Estimates, from a fitted model

For each compound: ML-estimated bulk modulus K [GPa]; ML-estimated room-temperature thermal conductivity [W/(m K)]; ML-estimated Debye temperature Θ_D [K]
La3Si3PbI12: 18.2 0.435 124
Ti0.5Cr0.5: 139 33.2 410
Ti2AlC0.15N0.85: 169 27.4 726
MnSe0.97Te0.03: 48.8 3.49 212
CeYO3: 141 3.21 421
SrScSi4N7 (P6_3mc, hexagonal): 192 6.4 769
Co7Rh3: 207 90 432
Mn4Cr2Sn6As: 73 5.0 298
NaTe: 17.5 0.98 170
AlS: 31.9 11.6 323
CuCoS2: 98 7.5 333
SeMo2: 106 8.6 280
BaPtO3: 90 4.04 259
LaSiI: 24.4 12.5 186
CsNO2 (Imm2, orthorhombic): 15.6 1.20 152
Ge2Pb2.76Cd0.24O7: 51 1.31 252
Rb2KPO4: 37.0 0.96 272
Co0.2Cu0.8HS2 (P6_3/mmc, hexagonal): 42.5 2.15 293
LaTiPb2O4F3: 81 1.03 286
Mo2Ni: 260 20.6 440
VGe0.04Si1.96: 167 18.6 768
Ce2Ge4Cl2O11: 67 4.03 357
Ta2Pd3Se8: 28.8 2.46 177
Ta2ZnSe6: 38.9 2.40 188
Ta2CrC: 251 23.7 393
GeC2O4: 12.6 4.06 247
Ca3MnNb2O9: 148 1.91 514
Er3Ag3W2S10: 65 1.07 227
Pbcn Nb2MgS6: 70 2.28 321